Compound	Symmetry	Theory	Total (electronic + ionic) dielectric constant
Ba1 Cr1 O8 P2	No. 12	ML-r2SCAN+U and HSE06	13.6
Ba1 Se3	No. 3	ML-r2SCAN+rVV10 and HSE06	13.4
B4 Ba3 O10 Zn1	No. 1	ML-r2SCAN+U, with HSE06's ε∞	8.7
O6 Sc1 Te1 Y1	No. 163	ML-B3LYP	13.5